Compound	Space group	Case	Theory	Result
O5VC3	C2/m	(11-1) surface	an ML model of the study of adsorption in HSE06 (starting from r2SCAN's structures)	hydrogen adsorption energy calculated with the HSE06 hybrid functional -0.03 eV
NaCu2Ga	P-1	(011) surface	ML-RPBE	DFT-RPBE adsorption energy E_ads of H -0.10 eV
Ge2NbBe	Fm-3m	(110) surface	ML-RPBE	DFT-RPBE adsorption energy E_ads of C 2.62 eV
chromium dioxide	P42/mnm	(110) surface	an ML model of the study of adsorption in HSE06 (starting from r2SCAN's structures)	hydrogen adsorption energy calculated with the HSE06 hybrid functional -1.85 eV
molybdenum iron boride	Immm	(100) surface	ML-DFT-r2SCAN	r2SCAN-calculated nitrogen adsorption energy ΔE_N -1.85 eV
VFe4Pt	F-43m	(110) surface	ML-DFT-r2SCAN	energy of adsorption of OOH (r²SCAN meta-GGA) 2.16 eV
LaCrC	P4/nmm	(001) surface	an ML model of the study of adsorption in HSE06+D4 (starting from r2SCAN's structures)	HSE06+D4 adsorption energy of hydrogen -0.92 eV
La6Cu2Sn7	C2/m	(11-1) surface	an ML model of the study of adsorption in HSE06 (starting from r2SCAN's structures)	HSE06 adsorption energy of CO -1.13 eV
V3Ti3Si2	R32	(10-11) surface	ML-RPBE	DFT-RPBE adsorption energy E_ads of O -2.83 eV
Sc2VFe3	P63/mmc	(20-21) surface	an ML model of the study of adsorption in HSE06 (starting from r2SCAN's structures)	HSE06 adsorption energy of OH -2.34 eV
LiPd2In	I4/mmm	(112) surface	ML-DFT-r2SCAN	r2SCAN-calculated hydrogen adsorption energy ΔE_H -0.53 eV
Na2Ba2In	I4/mmm	(213) surface	an ML model of the study of adsorption in HSE06 (starting from r2SCAN's structures)	nitrogen adsorption energy calculated with the HSE06 hybrid functional -0.31 eV
MgCd2S3	Cmc21	(100) surface	an ML model of the study of adsorption in HSE06+D4 (starting from r2SCAN+rVV10's structures)	HSE06+D4 adsorption energy of oxygen 2.29 eV
ZnHf3Te4	Pmm2	(100) surface	ML-RPBE	DFT-RPBE adsorption energy E_ads of C 2.26 eV
Mg2CoPt5B2	P4/mbm	(110) surface	ML-RPBE	DFT-RPBE adsorption energy E_ads of H -0.46 eV
MgZn2(AsO4)2	P-1	(001) surface	an ML model of the study of adsorption in HSE06+D4 (starting from r2SCAN's structures)	OH adsorption energy (HSE06+D4) 2.53 eV